Estimated by a model fitted to DFT

ML-estimated HSE06 run on 3C-SiC in F-43m, B on C's site next to Y on C's site finished: binding energy of the complex ((B_C-Y_C)^× from B_C′ + Y_C^•, positive means attraction) = 1.18 eV
ML-HSE06 run on corundum (Al2O3), Ge replacing Al paired with Mo replacing Al finished: binding energy of the complex ((Ge_Al-Mo_Al)′′ from Ge_Al′ + Mo_Al′, positive means attraction) = 0.15 eV
estimated HSE06 run on α-quartz O2Si, Ca replacing Si paired with Fe replacing Si finished: binding energy of the complex (Fermi energy at the conduction band edge, positive means attraction) = -1.72 eV
ML-estimated HSE06 run on baddeleyite-type HfO2, W replacing Hf paired with interstitial K finished: binding energy of the complex ((W_Hf-K_i)′′′ from W_Hf′′′ + K_i^×, positive means attraction) = 1.29 eV
ML-estimated HSE06 run on diamond cubic Si in Fd-3m, Pd on Si's site next to interstitial Cr finished: binding energy of the complex (Fermi energy at the valence band edge, positive means attraction) = 0.45 eV
ML-estimated HSE06 run on GaN, vacancy on the N sublattice paired with interstitial F finished: binding energy of the complex (neutral defects, positive means attraction) = 4.13 eV
estimated HSE06 run on zinc blende Si0.5Ge0.5, C replacing Si paired with interstitial Be, an ordered alloy finished: binding energy of the complex ((C_Si-Be_i)^•• from C_Si^× + Be_i^••, positive means attraction) = 0.18 eV
ML-HSE06 run on HfSiO4 in I41/amd, Mg on Si's site next to interstitial H finished: binding energy of the complex ((Mg_Si-H_i)^•• from Mg_Si^• + H_i^•, positive means attraction) = 0.7 eV
ML-HSE06 run on monoclinic ordered Hf0.5Zr0.5O2 in Pc, monoclinic, Mg replacing Hf paired with interstitial Cr, an ordered alloy finished: binding energy of the complex ((Mg_Hf-Cr_i)^•• from Mg_Hf′′ + Cr_i^••••, positive means attraction) = 2.74 eV